Predictions of a model fitted to DFT

Compound & Functional & Remark & Valence-band edge of the first layer above that of the second layer [eV] \\
\hline
β-Ga$_{2}$O$_{3}$/β-Al$_{0.25}$In$_{0.5}$Ga$_{1.25}$O$_{3}$ heterojunction, (010) orientation, at the in-plane lattice constant of β-In$_{0.25}$Ga$_{1.75}$O$_{3}$ & an ML model of a dielectric-dependent hybrid + SOC & this method failed a lab check & -0.10 \\
Ca0.5Pb0.5Zr0.5Hf0.5O3/LaAl0.5In0.5O3 on KTa0.75Nb0.25O3(001) & an ML model of a dielectric-dependent hybrid + SOC & this method failed a lab check & 1.11 \\
KTaO$_{3}$/Ca$_{0.5}$Pb$_{0.5}$Hf$_{0.25}$Ge$_{0.75}$O$_{3}$ heterojunction, (001) orientation, at the in-plane lattice constant of NaTaO$_{3}$ & an ML model of a dielectric-dependent hybrid + SOC & this method failed a lab check & -1.34 \\
PbTiO$_{3}$/Ba$_{0.5}$Ca$_{0.5}$SnO$_{3}$ heterojunction, (001) orientation, at the in-plane lattice constant of LaScO$_{3}$ & an ML model of a dielectric-dependent hybrid + SOC & this method failed a lab check & 1.78 \\
LaLuO$_{3}$/PbSnO$_{3}$ heterojunction, (001) orientation, at the in-plane lattice constant of LaSc$_{0.5}$In$_{0.5}$O$_{3}$ & an ML model of a dielectric-dependent hybrid + SOC & this method failed a lab check & -0.10 \\
LaAl$_{0.5}$Lu$_{0.5}$O$_{3}$/La$_{0.5}$Bi$_{0.5}$In$_{0.5}$Y$_{0.5}$O$_{3}$ heterojunction, (001) orientation, at the in-plane lattice constant of SrTiO$_{3}$ & an ML model of a dielectric-dependent hybrid + SOC & this method failed a lab check & -0.66 \\
La0.5Y0.5ScO3/Ba0.5Pb0.5Zr0.75Ti0.25O3 on SrHfO3(001) & an ML model of a dielectric-dependent hybrid + SOC & this method failed a lab check & -0.55 \\
BaSn$_{0.75}$Ti$_{0.25}$O$_{3}$/YScO$_{3}$ heterojunction, (001) orientation, at the in-plane lattice constant of SrTiO$_{3}$ & an ML model of a dielectric-dependent hybrid + SOC & this method failed a lab check & -0.47 \\
La$_{0.5}$Bi$_{0.5}$Al$_{0.75}$Sc$_{0.25}$O$_{3}$/AgTaO$_{3}$ heterojunction, (001) orientation, at the in-plane lattice constant of Ba$_{0.5}$Sr$_{0.5}$TiO$_{3}$ & an ML model of a dielectric-dependent hybrid + SOC & this method failed a lab check & -0.29 \\
BiScO$_{3}$/SrHfO$_{3}$ heterojunction, (001) orientation, at the in-plane lattice constant of SrTiO$_{3}$ & an ML model of a dielectric-dependent hybrid + SOC & this method failed a lab check & 1.35 \\
KNb$_{0.5}$Sb$_{0.5}$O$_{3}$/Ba$_{0.5}$Sr$_{0.5}$TiO$_{3}$ heterojunction, (001) orientation, at the in-plane lattice constant of KTaO$_{3}$ & an ML model of a dielectric-dependent hybrid + SOC & this method failed a lab check & -0.63 \\
La0.5Bi0.5InO3/Ba0.5Pb0.5Sn0.5Ti0.5O3 on BiAl0.75Sc0.25O3(001) & an ML model of a dielectric-dependent hybrid + SOC & this method failed a lab check & 0.42 \\
K0.5Na0.5Ta0.5Nb0.5O3/K0.5Na0.5SbO3 on BaTiO3(001) & an ML model of a dielectric-dependent hybrid + SOC & this method failed a lab check & 0.39 \\
KTa0.5Sb0.5O3/LaAl0.25Sc0.75O3 on Ca0.5Pb0.5Zr0.5Ge0.5O3(001) & an ML model of a dielectric-dependent hybrid + SOC & this method failed a lab check & -0.57 \\
K$_{0.5}$Ag$_{0.5}$Nb$_{0.75}$Sb$_{0.25}$O$_{3}$/BaHf$_{0.75}$Sn$_{0.25}$O$_{3}$ heterojunction, (001) orientation, at the in-plane lattice constant of PbZr$_{0.75}$Sn$_{0.25}$O$_{3}$ & an ML model of a dielectric-dependent hybrid + SOC & this method failed a lab check & 0.61 \\
β-AlGaO$_{3}$/β-Al$_{0.5}$In$_{0.25}$Ga$_{1.25}$O$_{3}$ heterojunction, ($\bar{2}$01) orientation, at the in-plane lattice constant of β-Al$_{1.25}$In$_{0.25}$Ga$_{0.5}$O$_{3}$ & an ML model of a dielectric-dependent hybrid + SOC & this method failed a lab check & -0.39 \\
SrHf$_{0.75}$Ti$_{0.25}$O$_{3}$/LaLuO$_{3}$ heterojunction, (001) orientation, at the in-plane lattice constant of LaSc$_{0.5}$In$_{0.5}$O$_{3}$ & an ML model of a dielectric-dependent hybrid + SOC & this method failed a lab check & -0.58 \\
β-Al$_{0.75}$In$_{0.5}$Ga$_{0.75}$O$_{3}$/β-(Al$_{0.75}$In$_{0.25}$)$_{2}$O$_{3}$ heterojunction, ($\bar{2}$01) orientation, at the in-plane lattice constant of β-Ga$_{2}$O$_{3}$ & an ML model of a dielectric-dependent hybrid + SOC & this method failed a lab check & 0.36 \\
BaSnO$_{3}$/K$_{0.5}$Ag$_{0.5}$NbO$_{3}$ heterojunction, (001) orientation, at the in-plane lattice constant of BaSnO$_{3}$ & an ML model of a dielectric-dependent hybrid + SOC & this method failed a lab check & -0.76 \\
LaGa$_{0.75}$Sc$_{0.25}$O$_{3}$/CaHf$_{0.25}$Ti$_{0.75}$O$_{3}$ heterojunction, (001) orientation, at the in-plane lattice constant of LaGaO$_{3}$ & an ML model of a dielectric-dependent hybrid + SOC & this method failed a lab check & 0.03 \\
PbTiO$_{3}$/Ba$_{0.5}$Pb$_{0.5}$SnO$_{3}$ heterojunction, (001) orientation, at the in-plane lattice constant of BiScO$_{3}$ & an ML model of a dielectric-dependent hybrid + SOC & this method failed a lab check & 1.06 \\
SrZr0.75Sn0.25O3/LaScO3 on La0.5Bi0.5Al0.5Sc0.5O3(001) & an ML model of a dielectric-dependent hybrid + SOC & this method failed a lab check & -0.64 \\
SrZrO$_{3}$/KTaO$_{3}$ heterojunction, (001) orientation, at the in-plane lattice constant of BaZrO$_{3}$ & an ML model of a dielectric-dependent hybrid + SOC & this method failed a lab check & -0.57 \\
SrHfO$_{3}$/KNbO$_{3}$ heterojunction, (001) orientation, at the in-plane lattice constant of BiSc$_{0.25}$Lu$_{0.75}$O$_{3}$ & an ML model of a dielectric-dependent hybrid + SOC & this method failed a lab check & -0.62 \\